# Properties predicted by machine learning

According to ML-DFT-r2SCAN, Fe67P29Ta4 amorphous alloy (remark: a learned potential made the glass; the modulus is about 15% above a fully relaxed glass's) has a Young's modulus of 155 GPa.

According to ML-r2SCAN+rVV10, amorphous C61B39 at 2.665 g/cm³ (remark: a learned potential made the glass) has a Young's modulus of 397 GPa.

According to ML-DFT-r2SCAN, Cu76P24 amorphous alloy (remark: a learned potential made the glass; the modulus is about 15% above a fully relaxed glass's) has a Young's modulus of 85 GPa.

According to ML-r2SCAN+rVV10, a-C68Si11H13Co8 (mass density 2.438 g cm⁻³) (remark: a learned potential made the glass) has a Young's modulus of 235 GPa.

At the ML-r2SCAN+rVV10 level, amorphous Sb44Ge16Te40 (remark: a learned potential made the glass) shows a Young's modulus of 26.1 GPa.

At the ML-r2SCAN+rVV10 level, a-Ge57Sb17Se19S7 (remark: a learned potential made the glass) shows a Young's modulus of 46.5 GPa.

At the ML-r2SCAN+rVV10 level, amorphous Y66Ta34 oxide (remark: a learned potential made the glass) shows a Young's modulus of 111 GPa.

At the ML-r2SCAN+rVV10 level, amorphous Si42Nb32Ni26 oxide (remark: a learned potential made the glass) shows a Young's modulus of 66 GPa.

According to ML-r2SCAN+rVV10, amorphous As40In16S20Te24 (remark: a learned potential made the glass) has a Young's modulus of 26.0 GPa.

According to ML-r2SCAN+rVV10, amorphous 58La2O3–20.5Al2O3–21.4ZrO2 (mol%) (remark: a learned potential made the glass) has a Young's modulus of 90 GPa.

According to ML-r2SCAN+rVV10, a-Pb28Sb22Te50 (remark: a learned potential made the glass) has a Young's modulus of 22.7 GPa.

At the ML-r2SCAN+rVV10 level, amorphous 57HfO2–11.7Al2O3–17.9ZrO2–13.4TiO2 (mol%) (remark: a learned potential made the glass) shows a Young's modulus of 146 GPa.